Surrogate-model predictions

Formula  Method  Remark  Work of separation per unit area [J/m²]
Rb<sub>2</sub>P<sub>3</sub>(001) [Fmmm]/bismuth oxyselenide (101) [I4/mmm]  surrogate r2SCAN+rVV10  -  0.5
P63/mmc Hf(10-11) on P42/mnm TiO2(110)  surrogate r2SCAN+rVV10  this method failed a lab check: work of separation  3.45
titanium aluminum carbide 312 (0001) [P6<sub>3</sub>/mmc]/RbTbSe<sub>2</sub>(0001) [R-3m]  surrogate r2SCAN+rVV10  this method failed a lab check: work of separation  0.45
Fddd TiSi2(010) on R3m NiS(10-11)  surrogate r2SCAN+rVV10  -  2.49